Approximate values from a learned model for materials that may not exist (not simulated directly).

Ir(111) on top of NbN(001) was studied in ML-r2SCAN+rVV10 (remark: this method failed a lab check), where its work of separation equals 3.60 J/m².
amorphous SiO₂/HfO₂ with a mixed-oxide dipole layer (50% Tm, 50% Pm) was studied in ML-DFT-r2SCAN (remark: a learned potential made the glass; this method failed a lab check; the HfO2 is largely crystalline), where its threshold shift equals -0.406 V.
Within ML-DFT-r2SCAN, Br₄GeRb₂ (P-1, No. 2) is found to have a formation energy of -1.40 eV/atom.
Within ML-DFT-r2SCAN, Al₂As₈Ca₂Ga₂GeSi (I-4, No. 82) is found to have an electronic permittivity by r2SCAN of 10.9.